{"formula": "Pd(111) on SnO2(110) (rutile structure)", "xc": "ML-r2SCAN+rVV10 with HSE06 band edges", "electron barrier [eV]": 0.22}